Estimated by a model fitted to DFT

At the surrogate HSE06 level, a substitutional Mg dopant neighboring interstitial vanadium in cubic diamond (C) shows a pairing energy (energy cost of separating the pair) for Mg_C[1-] + vanadium_i[1+] -> (Mg_C-vanadium_i)[0] of 4.92 eV. At the ML-estimated HSE06 level, a complex of Mo at a site normally held by La and one O atom in an interstitial position at nearest-neighbour separation in rhombohedral LaAlO3 (R-3c) shows a binding energy of the pair in charge state +3 of 0.34 eV. At the ML-HSE06 level, an extra, interstitial Co atom beside W substituting for Hf in polar orthorhombic HfO2 shows a binding energy of the +2 complex of 0.29 eV. According to ML-predicted HSE06, a nearest-neighbor pair of Ti on the C site and Ge on the Si site in 4H-SiC (remark: shallow levels aren't counted) has a ε(+1/0) above the valence band maximum of 0.92 eV. At the ML-HSE06 level, Sn at a Zr site next to a vacant O site in monoclinic ZrO2 (P21/c) (remark: shallow levels aren't counted) shows an energy of the +2/0 transition above the valence band top of 3.06 eV. According to ML-HSE06, Ge in place of one Ti atom paired with N in place of one O atom in anatase TiO2 has a binding energy (positive if they attract) (Ge_Ti(0) + N_O(+7) → Ge_Ti–N_O(+7)) of 0.31 eV. At the ML-HSE06 level, a complex of fluorine substituting for oxygen and phosphorus substituting for oxygen in bixbyite In2O3 shows a binding energy (positive if they attract) (F_O(+1) + P_O(+3) → F_O–P_O(+4)) of -0.67 eV. According to ML-HSE06, the Li_i defect as a nearest neighbour of the Mn interstitial in silicon (remark: shallow levels aren't counted) has a +2/+1 level relative to the VBM of 0.62 eV.